Surrogate-model predictions

Within ML-predicted r²SCAN+rVV10, Pnnm Ti2Se(100) on Fm-3m Rb2O(110) (remark: this method failed a lab check: work of separation) is found to have an interfacial work of separation of 1.23 J m⁻².
Within ML-predicted r²SCAN+rVV10, WC(11-20) [P-6m2] grown on MoN(10-11) [P63mc] is found to have an interfacial work of separation of 4.62 J m⁻².